Calculated results with some random noise added

Compound; Symmetry; System; Functional; Remark; Result
α-quartz SiO2; -; 0 state of Cr interstitial, unpaired electrons: 4; approximate r2SCAN; -; migration barrier (along [0 0 1]) 0.83 eV
Ir; -; Ir-site Ru with an adjacent Ir vacancy, fcc; approximate r2SCAN; -; activation energy for migration (in all three dimensions) 2.93 eV
InP; F-43m; diffusing Sn interstitials carrying total charge 0, zinc-blende; approximate r2SCAN; -; migration barrier (in all three dimensions) 1.27 eV
ZrN; Fm-3m; vacancy-mediated gallium diffusion, rock-salt, on Zr's site, paired with a vacancy of Zr; approximate r2SCAN; The lowest form has the vacancy as far from the guest as the definition allows, so they may repel, and be kept together only by the definition; migration barrier (in all three dimensions) 4.07 eV
SiC; -; La_i in charge state +3, 3C; approximate r2SCAN; -; rate-limiting migration barrier (in all three dimensions) 3.43 eV
zinc-blende aluminum arsenide; -; migration of the vanadium interstitial, 2+ charge state, unpaired electrons: 3; approximate r²SCAN; -; migration barrier for 3D diffusion 2.12 eV
Au; -; Zr_Au + V_Au complex, fcc; approximate r2SCAN; -; migration barrier (in all three dimensions) 1.35 eV
zinc-blende ZnSe; -; interstitially diffusing Ti carrying total charge +1, unpaired electrons: 3; approximate HSE06; "The search reached its limit of time before it had tried every likely hop, so a lower path is likelier than usual; If the spin changes on the way, to 1 unpaired electrons, the barrier in r2SCAN could be as low as 1.28 eV"; migration barrier (in all three dimensions) 1.38 eV
Co; P63/mmc; Ga substituting Co and migrating via a Co vacancy, hcp; approximate r2SCAN; -; energy barrier for diffusion (excluding formation) (in all three dimensions) 1.04 eV
SiGe; F-43m; interstitially diffusing Ru carrying total charge 0, ordered zinc-blende, unpaired electrons: 2; approximate HSE06; The search reached its limit of time before it had tried every likely hop, so a lower path is likelier than usual; migration energy (in all three dimensions) 1.09 eV
bcc Nb; -; Ta_Nb-V_Nb pair; approximate r2SCAN; -; hopping barrier for long-range diffusion (in all three dimensions) 0.46 eV
HfSiO4; -; interstitial H [+1], zircon-type; approximate HSE06; -; rate-limiting migration barrier (along [0 0 1]) 0.74 eV